Surrogate-model predictions

## HfO2, -1 state of the N_O–V_O complex, polar orthorhombic
surrogate r2SCAN results
migration energy: 2.88 eV

## 4H-SiC, Li on the Si sublattice in the first coordination shell of P on the C sublattice
ML-predicted HSE06 results
E_B (neutral): 3.82 eV

## α-Al2O3, As occupying one O site immediately neighbouring a vacancy left by a missing Al atom
ML-HSE06 results
remark: shallow levels aren't counted
+2/+1 ionization level above the VBM: 2.43 eV

## w-AlN, nearest-neighbour configuration of Mo occupying one Al site and interstitial Ni
ML-HSE06 results
remark: shallow levels aren't counted
thermodynamic charge transition level (+3/+2) from the valence band: 1.14 eV

## beta-Ga2O3 in C2/m, Ti at a site normally held by Ga directly beside a single Lu atom replacing Ga
ML-HSE06 results
reaction energy gain for Lu_Ga(0) + Ti_Ga(+1) → Lu_Ga–Ti_Ga(+1): 0.11 eV

## Si2N2O in Cmc21, Al on Si's site next to interstitial Cr
ML-HSE06 results
binding energy (positive if they attract) (between neutral defects): 4.06 eV

## bulk 2H-WSe2, S_Se-K_i pair
estimated HSE06 results
pair binding energy at total charge +1: 0.01 eV

## bixbyite Sc2O3, complex of a vacancy on the Sc site and a Na_i interstitial
estimated HSE06 results
stabilization energy of the pair in v_Sc(-3) + Na_i(+1) → v_Sc–Na_i(-2): 2.43 eV